Properties predicted by machine learning for materials that may not exist (not first-principles results)

We ran ML-HSE06 on Sr29La2O32 in I4/mmm and found that its predicted band gap is 4.6 eV.